Estimates only: a machine-learned model predicted what each named method would give, and no value below is a calculation or measurement. Some random noise has been added.

Within the ML-estimated hybrid DFT (HSE06) approximation, the binding energy for a complex of substitutional Hf on the W site and an extra H atom on the monolayer at nearest-neighbour separation in WSe2 monolayer (remark: all defects neutral) takes the value about 2.0 eV.
The ML-estimated hybrid DFT (HSE06) data give the complex binding energy (neutral pair from neutral constituents, isolated defects minus complex) for Ge on Si's site next to interstitial Ta in 4H-SiC (P63mc) as 0.7 eV.
ML-estimated hybrid DFT (HSE06) puts the pairing energy (neutral defects, positive = bound) for the P_Zn-Ba_Zn associate in cubic zinc selenide at 1.2 eV.
In this work, the association energy (neutral defects, energy cost of separating the pair) for Sc_Mg–N_O in magnesium oxide MgO (Fm-3m, cubic) at the ML-estimated hybrid DFT (HSE06) level is 4.7 eV.
